Estimates for ideal, clean interfaces

crystal; functional; remark; work of separation W_sep [J/m2]
cubic YB6(110)/orthorhombic ZrO2(110) interface; ML-estimated r²SCAN+rVV10; this method failed a lab check: work of separation; 1.75
P63/mmc SrAgP(10-10) on Pmn21 Cu2CdSiSe4(010); ML-estimated r²SCAN+rVV10; -; 0.54
cubic LuIr2(110)/cubic Bi4Ge3O12(110) interface; ML-estimated r²SCAN+rVV10; this method failed a lab check: work of separation; 2.52
rhombohedral MoB2(10-14)/hexagonal Nb2AlC(0001) interface; ML-estimated r²SCAN+rVV10; -; 5.1
cubic TmIn3(111)/cubic Ag2MoO4(111) interface; ML-estimated r²SCAN+rVV10; this method failed a lab check: work of separation; 2.25
CoAl(110) deposited on Nb2O5(111); ML-estimated r²SCAN+rVV10; this method failed a lab check: a work of adhesion's change between two substrates; 1.35
hexagonal Co(10-11)/cubic PbSe(110) interface; ML-estimated r²SCAN+rVV10; this method failed a lab check: work of separation; 1.57
cubic Fe4N(110)/tetragonal Nb4O5(100) interface; ML-estimated r²SCAN+rVV10; -; 3.26